# ML estimates for real and hypothetical materials (not simulated directly)

We ran ML-r2SCAN meta-GGA on the (0001) surface plane of Ca3Zr2GaO3 (space group P-3m1) and found that its vacuum work function is 3.37 eV. We ran ML-r²SCAN with HSE06 band edges on an antimony-for-germanium substitution (Sb(Ge)) in SrGe2O2N2 (space group Pbcn) (remark: further charges may be stable) and found that its (0/−) charge transition level above the VBM is 3.28 eV. When an Al(001)/thortveitite-type Y2Si2O7(110) stack is calculated with ML-r²SCAN+rVV10 (remark: this method failed a lab check), the ideal work of separation is 0.85 J m⁻². We ran ML-r2SCAN meta-GGA on the (113) surface plane of CoNi2Pd (space group P4/mmm) and found that its vacuum work function is 4.71 eV. When monolayer WS2 on Rh(111) is calculated with ML-r²SCAN+rVV10 with HSE06 band edges (remark: this method failed a lab check), the n-type Schottky barrier is 0.94 eV. We ran ML-r2SCAN meta-GGA on a-SiO2/(Ga,Y)O_x/a-HfO2 (Ga:Y = 75:25 in the interlayer) (remark: a learned potential made the glass; this method failed a lab check; the HfO2 is largely crystalline) and found that its threshold-voltage change (ΔV_TH) is -0.034 V. We ran ML-r2SCAN meta-GGA on Si0.69Al0.13Sn0.11Mg0.07Ox glass (remark: a learned potential made the glass) and found that its ε(0) is 5.37. We ran ML-r²SCAN+rVV10 on a Ni(111)/wolframite-type MgWO4(−111) stack (remark: this method failed a lab check) and found that its ideal work of separation is 1.10 J m⁻².